Neural-network predictions for real and hypothetical materials (not first-principles results):

| Crystal | Space group | System | Method | Remark | Result |
|---|---|---|---|---|---|
| Na3TaNb2O6 | P-6m2 | temperature: 300 | ML-r2SCAN | - | isotropic average of the lattice thermal conductivity tensor at 300 K without isotopic disorder (phonon Boltzmann equation, r2SCAN meta-GGA) 30 W/m·K |
| monoclinic Ca7B2W4O22 | #9 | - | ML-r2SCANh | without LO-TO splitting | top zone-centre optical mode 1211 cm-1 |
| ZrTi3Rh6 | P21/m | (20-1) surface | an ML model of the study of adsorption in HSE06+D4 (starting from r2SCAN's structures) | - | adsorption energy E_ads of CO calculated using HSE06 with the D4 dispersion correction -2.3 eV |
| tetragonal NaBaGeSbO6 | #131 | - | ML-HSE06 | - | low-frequency dielectric constant 19 |
| cubic intermetallic Co2HfBa | #225 | - | ML-r2SCAN | without LO-TO splitting | top zone-centre optical mode 223 cm-1 |
| hexagonal TiCo6Si4 (titanium cobalt silicide) | #187 | - | ML-r2SCAN | - | enthalpy of formation -0.5 eV per atom |
| Bi2Sn3Se6 | R-3m | neutral Sn vacancy, Sn-rich | ML-r2SCAN | - | energy of formation 0.5 eV |
| triclinic C7H9Cl3GaN | #2 | - | ML-r2SCAN+rVV10 | - | effective mass of holes 8 m_0 |
| orthorhombic HgMnGeO4 | #62 | - | ML-r2SCAN+U and HSE06 | - | low-frequency dielectric constant 11 |
| Be3Co deposited on HfSiO4, with 7 interfacial O atoms per nm² | - | - | ML-r2SCAN | a learned potential made the glass | work of separation with slabs frozen at the interface geometry 2.3 J/m² |
| SrZn2F6 | P-31m | (10-10) surface, from the bulk band edges | ML-HSE06 | - | ionisation energy 9.3 eV |
| orthorhombic Co3SbAs2 | #62 | - | ML-r2SCAN+rVV10 | - | enthalpy of formation -0.1 eV per atom |
| rhombohedral MgCdTeSe | #160 | point defect Al(Mg), in the growth limit that most favours this defect | ML-r2SCAN+rVV10 with HSE06 band edges | further charges may be stable | E_form (EF at midgap) 0.1 eV |
| glassy Ge40Se31Si12Te17 | - | - | ML-r2SCAN+D3 | a learned potential made the glass | formation energy E_f -0.1 eV per atom |
| AgScO2(0001) [R-3m]/ZnAl2Se4(100) [I-4] interface | - | - | ML-r2SCAN+rVV10 | this method failed a lab check | ideal work of separation 0.9 J/m² |
| Ca dissolved in Cu at 450 K | - | - | ML-r2SCAN | - | GB segregation free energy -1.4 eV |